Machine-learning estimates, not calculations

| formula | space group | case | method | result |
|---|---|---|---|---|
| bixbyite indium(III) oxide | Ia3̄, cubic | C on the O site neighboring Na on the In site | ML-estimated HSE06 hybrid DFT | binding energy (positive if they attract) (Fermi level at mid-gap) 4.84 eV |
| InGaZnO₄ (IGZO) | P2/m, monoclinic | F on the O site neighboring Mn on the In site, ordered alloy phase | ML-estimated HSE06 hybrid DFT | binding energy (positive if they attract) (Fermi level at the conduction band's bottom) 0.14 eV |
| wurtzite gallium nitride | P6₃mc, hexagonal | Cd on the Ga site neighboring Cl in an interstitial position | ML-predicted HSE06 hybrid DFT | binding energy (positive if they attract) (Fermi level at the valence band's top) 0.47 eV |
| zinc-blende SiGe | F-43m | Ag on Ge's site next to Bi on Ge's site, an ordered alloy | ML-estimated HSE06 hybrid DFT | binding energy (positive if they attract) (Ag_Ge(-1) + Bi_Ge(+1) → Ag_Ge–Bi_Ge(0)) 0.41 eV |
| 4H-silicon carbide | - | Sb on the Si site neighboring N in an interstitial position | ML-HSE06 hybrid DFT | binding energy (positive if they attract) (Fermi level at the conduction band's bottom) 0.49 eV |
| diamond cubic Si | Fd-3m | Al on Si's site next to Re on Si's site | ML-estimated HSE06 hybrid DFT | binding energy (positive if they attract) (Fermi level at the valence band's top) 1.59 eV |
| ferroelectric orthorhombic hafnia | - | S on the O site neighboring W on the Hf site | ML-HSE06 hybrid DFT | binding energy (positive if they attract) (between neutral defects) 0.7 eV |
| monoclinic zirconium dioxide | P2₁/c, monoclinic | N on the O site neighboring a native O interstitial | ML-predicted HSE06 hybrid DFT | binding energy (positive if they attract) (N_O(+3) + O_i(0) → N_O–O_i(+3)) 2.82 eV |
| β-gallium(III) oxide | - | As on the O site neighboring Sn on the Ga site | ML-estimated HSE06 hybrid DFT | binding energy (positive if they attract) (Fermi level at the conduction band's bottom) 0.6 eV |
| alpha-Al2O3 | R-3c | Li on Al's site next to Zn on Al's site | estimated HSE06 hybrid DFT | binding energy (positive if they attract) (Li_Al(0) + Zn_Al(-1) → Li_Al–Zn_Al(-1)) 0.39 eV |
| C | Fd-3m | P on C's site next to interstitial N | ML-predicted HSE06 hybrid DFT | binding energy (positive if they attract) (Fermi level at the valence band's top) -0.98 eV |
| rutile TiO2 | P42/mnm | Re on Ti's site next to S on O's site | ML-HSE06 hybrid DFT | binding energy (positive if they attract) (Re_Ti(+3) + S_O(+4) → Re_Ti–S_O(+7)) -0.68 eV |
| wurtzite ZnO | P63mc | Na on Zn's site next to interstitial N | ML-HSE06 hybrid DFT | binding energy (positive if they attract) (Na_Zn(-1) + N_i(0) → Na_Zn–N_i(-1)) 0.39 eV |
| 2H-tungsten diselenide | - | Be in an interstitial position neighboring Cl in an interstitial position | ML-HSE06 hybrid DFT | binding energy (positive if they attract) (Fermi level at the conduction band's bottom) 0.84 eV |